Machine-learning estimates, not calculations

| crystal | space group | case | functional | result |
|---|---|---|---|---|
| polar orthorhombic HfO2 | Pca21 | In–Zr defect pair (InHf–ZrHf) | ML-estimated HSE06 | complex binding energy for In_Hf (q = 0) + Zr_Hf (q = 0) -> (In_Hf–Zr_Hf) (q = 0) (energy cost of separating the pair) -0.01 eV |
| CaF2 | Fm-3m | Zn on Ca's site next to interstitial Cl | ML-HSE06 | complex binding energy for Zn_Ca (q = +1) + Cl_i (q = +1) -> (Zn_Ca–Cl_i) (q = +2) (energy cost of separating the pair) 0.5 eV |
| cubic BAs | F-43m | Hf–vacancy defect pair (HfB–VB) | surrogate HSE06 | complex binding energy for EF at the CBM (energy cost of separating the pair) 2.03 eV |
| rhombohedral LaAlO3 | - | B–Mo defect pair (BAl–MoAl) | ML-HSE06 | complex binding energy for B_Al (q = 0) + Mo_Al (q = -1) + e⁻ -> (B_Al–Mo_Al) (q = -2) (energy cost of separating the pair) 0.29 eV |
| quartz-type GeO2 | - | Al–Si defect pair (AlGe–SiGe) | ML-HSE06 | complex binding energy for EF at midgap (energy cost of separating the pair) -0.02 eV |
| wurtzite AlN | P63mc | Ge on Al's site next to W on Al's site | ML-estimated HSE06 | complex binding energy for Ge_Al (q = +1) + W_Al (q = +3) -> (Ge_Al–W_Al) (q = +4) (energy cost of separating the pair) -1.68 eV |
| wurtzite GaN | P63mc | Re–Zn defect pair (ReGa–ZnGa) | ML-estimated HSE06 | complex binding energy for Re_Ga (q = +1) + Zn_Ga (q = -1) -> (Re_Ga–Zn_Ga) (q = 0) (energy cost of separating the pair) 0.65 eV |
| wurtzite ZnO | P63mc | C on Zn's site next to Sb on Zn's site | estimated HSE06 | complex binding energy for C_Zn (q = +2) + Sb_Zn (q = +1) -> (C_Zn–Sb_Zn) (q = +3) (energy cost of separating the pair) 0.26 eV |
| 2H-MoS2 | P63/mmc | O on S's site next to Y on Mo's site | ML-predicted HSE06 | complex binding energy for EF at midgap (energy cost of separating the pair) 0.76 eV |
| quartz (SiO2) | P3221 | N–Nb defect pair (NO–NbSi) | ML-estimated HSE06 | complex binding energy for N_O (q = 0) + Nb_Si (q = +1) -> (N_O–Nb_Si) (q = +1) (energy cost of separating the pair) 0.27 eV |
| antiferrodistortive SrTiO3 | - | P–P defect pair (PTi–PTi) | estimated HSE06 | complex binding energy for neutral pair from neutral constituents (energy cost of separating the pair) 0.28 eV |
| zinc-blende GaAs | F-43m | O on As's site next to interstitial Na | ML-estimated HSE06 | complex binding energy for O_As (q = +1) + Na_i (q = +1) -> (O_As–Na_i) (q = +2) (energy cost of separating the pair) -0.16 eV |
| cuprite Cu2O | - | C–Zr defect pair (CO–ZrCu) | ML-predicted HSE06 | complex binding energy for C_O (q = -1) + Zr_Cu (q = 0) -> (C_O–Zr_Cu) (q = -1) (energy cost of separating the pair) 1.46 eV |
| C | Fd-3m | Al on C's site next to interstitial vanadium (V, which isn't a vacancy) | ML-HSE06 | complex binding energy for neutral pair from neutral constituents (energy cost of separating the pair) 4.9 eV |
| monoclinic ZrO2 | P21/c | Sc on Zr's site next to interstitial Na | surrogate HSE06 | complex binding energy for neutral pair from neutral constituents (energy cost of separating the pair) 5 eV |
| α-Al2O3 | R-3c | In–Ti defect pair (InAl–TiAl) | ML-predicted HSE06 | complex binding energy for neutral pair from neutral constituents (energy cost of separating the pair) 0.06 eV |